Approximate values from a learned model for real and hypothetical materials

ML-DFT-r2SCAN predicts that NbAl3 (Pnma) has a Debye temperature ΘD based on the mean phonon frequency ⟨ω⟩ of 501 K.

ML-DFT-r2SCAN predicts that Zr5AgGa3 (P63/mcm) has a Debye temperature ΘD based on the mean phonon frequency ⟨ω⟩ of 271 K.

ML-DFT-r2SCAN gives KNaCeF6 (P-3) a Debye temperature ΘD based on the mean phonon frequency ⟨ω⟩ of 428 K.

ML-r2SCAN+rVV10 predicts that CsYS2 (R-3m) has a Debye temperature ΘD based on the mean phonon frequency ⟨ω⟩ of 306 K.

ML-DFT-r2SCAN gives Ba2Ca3H10 (C2/m) a Debye temperature ΘD based on the mean phonon frequency ⟨ω⟩ of 1156 K.

ML-DFT-r2SCAN predicts that Be2(AsO4)(OH) (Pnnm) has a Debye temperature ΘD based on the mean phonon frequency ⟨ω⟩ of 1288 K.

ML-DFT-r2SCAN gives Sm(OH)2Cl (Pnma) a Debye temperature ΘD based on the mean phonon frequency ⟨ω⟩ of 1417 K.

ML-DFT-r2SCAN predicts that C16H24N6O8 (P-1) has a Debye temperature ΘD based on the mean phonon frequency ⟨ω⟩ of 2153 K.

ML-r2SCAN+rVV10 predicts that Sr5Sn2P6 (Pbam) has a Debye temperature ΘD based on the mean phonon frequency ⟨ω⟩ of 327 K.

ML-DFT-r2SCAN gives Sr2Y11PaTa5RhO34 (P-1) a Debye temperature ΘD based on the mean phonon frequency ⟨ω⟩ of 637 K.

ML-DFT-r2SCAN gives Ba2Mg3H10 (C2/m) a Debye temperature ΘD based on the mean phonon frequency ⟨ω⟩ of 1270 K.

ML-DFT-r2SCAN gives Na2BaTa2O7 (P31m) a Debye temperature ΘD based on the mean phonon frequency ⟨ω⟩ of 593 K.

ML-DFT-r2SCAN predicts that KHg2O2I (P6222) has a Debye temperature ΘD based on the mean phonon frequency ⟨ω⟩ of 367 K.

ML-r2SCAN+rVV10 gives BaBr2 (P63mc) a Debye temperature ΘD based on the mean phonon frequency ⟨ω⟩ of 162 K.

ML-r2SCAN+U gives ScTi(PO4)2 (C2) a Debye temperature ΘD based on the mean phonon frequency ⟨ω⟩ of 956 K.

ML-DFT-r2SCAN gives Li5NI2 (Immm) a Debye temperature ΘD based on the mean phonon frequency ⟨ω⟩ of 521 K.

ML-DFT-r2SCAN predicts that C20H20AgF6N4P (I-4) has a Debye temperature ΘD based on the mean phonon frequency ⟨ω⟩ of 2064 K.

ML-r2SCAN+U predicts that Sr3Mn2SnO9 (P-3m1) has a Debye temperature ΘD based on the mean phonon frequency ⟨ω⟩ of 626 K.

ML-DFT-r2SCAN predicts that Er2GaHgTeAsS3 (P21/c) has a Debye temperature ΘD based on the mean phonon frequency ⟨ω⟩ of 302 K.

ML-DFT-r2SCAN predicts that NaAlPo2 (I4/mcm) has a Debye temperature ΘD based on the mean phonon frequency ⟨ω⟩ of 231 K.

ML-DFT-r2SCAN gives Sr5Ho8Zn4O21 (I4/m) a Debye temperature ΘD based on the mean phonon frequency ⟨ω⟩ of 541 K.

ML-r2SCAN+U predicts that Sr2Mo3O8 (P-1) has a Debye temperature ΘD based on the mean phonon frequency ⟨ω⟩ of 650 K.

ML-DFT-r2SCAN predicts that NbCo4Mo3Pt8 (P6/mmm) has a Debye temperature ΘD based on the mean phonon frequency ⟨ω⟩ of 296 K.

ML-DFT-r2SCAN predicts that HfZrF8 (C2) has a Debye temperature ΘD based on the mean phonon frequency ⟨ω⟩ of 567 K.

ML-DFT-r2SCAN gives InGeAsO6 (P-31c) a Debye temperature ΘD based on the mean phonon frequency ⟨ω⟩ of 826 K.

ML-r2SCAN+U predicts that CrGeNbO6 (P42nm) has a Debye temperature ΘD based on the mean phonon frequency ⟨ω⟩ of 790 K.

ML-DFT-r2SCAN predicts that AlNbO4 (P2/c) has a Debye temperature ΘD based on the mean phonon frequency ⟨ω⟩ of 826 K.

ML-r2SCAN+U gives Fe2(SeO4)3 (P21/c) a Debye temperature ΘD based on the mean phonon frequency ⟨ω⟩ of 778 K.

ML-r2SCAN+U gives Ag2AlF5 (Immm) a Debye temperature ΘD based on the mean phonon frequency ⟨ω⟩ of 515 K.

ML-DFT-r2SCAN gives ThLi3 (I4/mmm) a Debye temperature ΘD based on the mean phonon frequency ⟨ω⟩ of 389 K.

ML-DFT-r2SCAN predicts that BaMoO4 (I41/a) has a Debye temperature ΘD based on the mean phonon frequency ⟨ω⟩ of 660 K.

ML-DFT-r2SCAN predicts that AgFe4F13 (I-4) has a Debye temperature ΘD based on the mean phonon frequency ⟨ω⟩ of 525 K.